{"compound": "SnMn3FeO8", "space_group": "C2/m", "method": "ML-r2SCAN+U", "hole mass [m_e]": 2.0}
{"compound": "Hf3SiGe4Se16", "space_group": "Pmc21", "method": "ML-r2SCAN+rVV10", "hole mass [m_e]": 1.2}
{"compound": "Ac2GeMoO8", "space_group": "I-4", "method": "ML-DFT-r2SCAN", "hole mass [m_e]": 5}
{"compound": "AuAlWO6", "space_group": "P1", "method": "ML-DFT-r2SCAN", "hole mass [m_e]": 2.7}